| Formula | Symmetry | Case | Functional | Ionisation energy [eV] |
|---|---|---|---|---|
| La2GeO4Se | Pbcm | (100) surface | ML-r2SCAN+rVV10 | 5.68 |
| K$_2$Au$_2$TiTe$_4$(001) surface | C222, #21 | - | ML-r2SCAN+rVV10 | 2.93 |